Machine-learning estimates, not calculations

surrogate r2SCAN+rVV10 gives I-42d MgGeAs2 (001) deposited on R-3m CuInO2 (11-20) a work of separation of 1.7 J/m².
surrogate r2SCAN+rVV10 gives R-3m Th3N4 (0001) deposited on I4/mmm Sr2ZnN2 (001) a work of separation of 0.8 J/m².